At the ML-r²SCAN level, the (001) surface of Ti-W-Pd-Zn compound Ti<sub>3</sub>W<sub>2</sub>PdZn in #123 shows an adsorption energy of H by r2SCAN of -0.74 eV.
According to ML-r²SCAN, Al with Ga in solid solution (850 K) has a free energy of segregation to grain boundaries of -0.24 eV.
According to ML-r2SCAN+U, a neutral nickel vacancy (V<sub>Ni</sub>) in Ni<sub>2</sub>P<sub>2</sub>O<sub>7</sub> in #14 (Ni-rich conditions) has a formation energy of 5.87 eV.
According to ML-r²SCAN, Ni<sub>2</sub>B/GaN (10-10) has an interface energy of 1.87 J/m².
At the ML-r2SCAN+U level, Ni<sub>3</sub>Co<sub>2</sub>Fe<sub>5</sub>Ti<sub>10</sub>O<sub>30</sub> in #15 shows a hole mass of 33 m_e.
At the ML-r²SCAN level, a-ZrO<sub>2</sub> with a largely disordered RhV metal gate, interfacial oxygen 7 nm⁻² (remark: a learned potential made the glass) shows a unrelaxed work of separation of 3.42 J/m².
According to ML-r2SCAN+rVV10, melt-quenched amorphous ZrYO<sub>x</sub>N<sub>y</sub> (Zr:Y = 54:46, O:N = 79:21) (remark: a learned potential made the glass) has a formation energy of -3.29 eV/atom.
According to ML-r²SCAN, ScSbO4 in P2/c (at 300 K) has an isotopically pure lattice thermal conductivity of 15.9 W/(m K).